# Surrogate-model predictions for materials that may not exist

ML-HSE06 predicts that Y$_{12}$CrPd$_3$N$_8$ (space group P$\bar{1}$) has a predicted E$_{gap}$ of 0.00 eV.
ML-r2SCAN+rVV10 gives MnCrVS$_4$ (space group Cm) a direction-averaged coefficient of linear thermal expansion (CLTE) at room temperature of 11.4 10⁻⁶/K.
ML-r2SCAN+U predicts that a neutral O vacancy in La2Cu2MgO6 (space group I4/mmm) (O-rich) has a formation energy of 2.50 eV.
ML-HSE06 predicts that Sr$_4$AlVO$_8$(100) surface (space group P2$_1$/c) (from the bulk band edges) has a valence band maximum below the vacuum level of 4.96 eV.
ML-r2SCAN and HSE06 predicts that Bi$_{14}$RuO$_{24}$ (space group I$\bar{4}$) has a static k value of 43.5.
ML-r2SCAN+rVV10 gives InSe(0001) [P$\bar{6}$m2] with a La(111) [Fm$\bar{3}$m] overlayer (remark: this method failed a lab check) a work of interfacial separation of 2.01 J/m².
ML-r2SCAN predicts that ordered Ba$_{0.875}$Sr$_{0.125}$Ga$_4$O$_7$ (space group C2) has a hole eff. mass of 9.3 m₀.
ML-r2SCAN gives NiAs on CdSe(000-1) a γ$_{int}$ of 0.84 J/m².